Output of a DFT surrogate for possibly hypothetical materials

Within ML-r²SCAN and r²SCAN+rVV10, SrZr3V6Sb2O27 [P-31m] is found to have a high-frequency dielectric constant of 3.65. tetragonal CdZnTe2(112) [zincblende (110)] covered by rhombohedral Sb2TeSe2(0001), coincidence cell 2 was studied in ML-r²SCAN+rVV10 (remark: this method failed a lab check), where its work of separation W_sep equals 0.23 J m⁻². crystalline ZrAlN2 deposited on amorphous ZrO2, with 7 interfacial O atoms per nm² was studied in ML-DFT (r2SCAN) (remark: a learned potential made the glass), where its W_sep (unrelaxed) equals 5.17 J m⁻². Tl2CuZnF6 [I4/mmm] was studied in ML-r²SCAN+U, where its CBM effective mass equals 7.5 mₑ. The (0001) surface of TlSb3Te2Br6 [R-3m] was studied in ML-r²SCAN+rVV10, where its ionization energy equals 5.96 eV. Li2CuCl3 [P-4] was studied in ML-DFT (r2SCAN), where its high-frequency dielectric constant equals 2.96. Within ML-r²SCAN with HSE06 band edges, YSb on AlN(0001) (remark: this method failed a lab check) is found to have a Schottky barrier height for electrons of 2.36 eV. Vanadium incorporated on the Mg sublattice in MgS2O5 [Pbcn] was studied in ML-r²SCAN with HSE06 band edges (remark: further charges may be stable), where its trap level Et − Ev (+/0) equals 2.55 eV. Within ML-DFT (r2SCAN), InY17Ga6O36 [P1] is found to have an estimated E_gap of 4.25 eV. Within ML-r²SCAN+rVV10, cubic AlSb(110) covered by β-Mg2Si(110), coincidence cell 2 (remark: this method failed a lab check) is found to have a work of separation W_sep of 1.51 J m⁻². Within ML-r²SCAN+rVV10, bilayer Bi2Se (remark: this method failed a lab check) is found to have an ideal work of separation of 0.356 J m⁻². Hg0.6875Cd0.3125S0.8125Se0.1875/GaSb on InP(001) was studied in ML-HSE06 with spin–orbit coupling (remark: this method failed a lab check), where its conduction band step from Hg0.6875Cd0.3125S0.8125Se0.1875 to GaSb equals 1.31 eV. Within an ML model of the study of a defect (r²SCAN, against HSE06's band edges), Se incorporated on the P sublattice (SeP) in BeP2 [C2/c] (remark: further charges may be stable) is found to have an E_form (mid-gap Fermi level, growth conditions favoring the defect) of 1.48 eV. Within ML-DFT (r2SCAN), the (10-1) facet of C14H15N3O4 [P-1] is found to have an ionization energy of 5.28 eV. rhombohedral Bi2Se3(0001) on top of chalcopyrite AgInTe2(001) was studied in ML-r²SCAN+rVV10 with HSE06 band edges, where its valence band step from AgInTe2 to Bi2Se3 equals -0.20 eV. La2Au3InGe4 [P-4m2] was studied in ML-DFT (r2SCAN), where its plasma energy ħω_p equals 3.18 eV. A neutral Zn vacancy in Zn4OSe3 [P-43m] (Zn-rich) was studied in ML-DFT (r2SCAN), where its energy of formation equals 2.92 eV. Within ML-r²SCAN+rVV10, Hg3SeS2 [Pnma] is found to have a hole effective mass mh* of 0.80 mₑ. Pnma SrY2O4(001) on F-43m TiNiSn(110) was studied in ML-r²SCAN+rVV10 with HSE06 band edges, where its valence band step from TiNiSn to SrY2O4 equals -3.38 eV. Within ML-DFT (r2SCAN), a dilute Zr solute in Nb [P6/mmm] is found to have a solution energy relative to the elemental solute of 0.28 eV. Ca2NiGa3 [Cm] was studied in ML-DFT (r2SCAN), where its plasma energy ħω_p equals 3.81 eV. crystalline Ta3MoN4 deposited on amorphous ZrO2, with 2 interfacial O atoms per nm² was studied in ML-DFT (r2SCAN) (remark: a learned potential made the glass; this method failed a lab check), where its effective workfunction Φ_eff equals 4.23 eV. Within ML-r²SCAN with HSE06 band edges, Tm on La's site in La2MgTiO6 [P21/c] (in the growth that favours it most) (remark: further charges may be stable) is found to have a defect formation energy E^f for a mid-gap Fermi level of 0.77 eV. Within ML-DFT (r2SCAN), the (21-30) surface of PrYMnGaSi4 [P63/mmc] is found to have a work function Φ of 3.93 eV.